ML-HSE predicts that AlThF7 [P212121, orthorhombic] has an electronic permittivity of 2.25. ML-GGA-PBEsol predicts that a (100)-oriented Co5NiPt2 surface [Amm2, orthorhombic] has a work function of 5.13 eV. ML-HSE gives a (001)-oriented Sr2Ni(SeO3)3 surface [P-1, triclinic] (from the bulk band edges) an ionization energy of 6.86 eV. ML-r2SCAN+rVV10 gives Fm-3m NaBr(110) on R-3m RbNdSe2(0001) (remark: this method failed a lab check) a work of separation of 0.24 J/m².